## InAlN2 in I-42d, Mg on In's site
ML-DFT-HSE06 results
remark: further charges may be stable
(0/−) CTL above the VBM: 0.43 eV

## Ba2MgWO6 in Fm-3m, Co on Mg's site
ML-r2SCAN with HSE06 band edges results
remark: further charges may be stable
(0/−) CTL above the VBM: 3.76 eV

## Al2AsN in R3m, B on Al's site
ML-DFT-HSE06 results
remark: further charges may be stable
(0/−) CTL above the VBM: 1.70 eV

## Al2GaInP4 in C2, No. 5, P_In
ML-r2SCAN with HSE06 band edges results
remark: further charges may be stable
(0/−) CTL above the VBM: 2.00 eV

## CdInPSe in R3m, No. 160, Zn_Cd
ML-DD-RSH-CAM results
remark: further charges may be stable
(0/−) CTL above the VBM: 2.02 eV

## YAl3N4 in Cm, interstitial N
ML-r2SCAN with HSE06 band edges results
remark: further charges may be stable
(0/−) CTL above the VBM: 2.06 eV

## SnSr2 in Pnma, No. 62, Li_Sr
ML-DD-RSH-CAM results
remark: further charges may be stable
(0/−) CTL above the VBM: 0.00 eV

## Al10O16Zn in R3m, No. 160, In_Zn
ML-r2SCAN with HSE06 band edges results
remark: further charges may be stable
(0/−) CTL above the VBM: 6.08 eV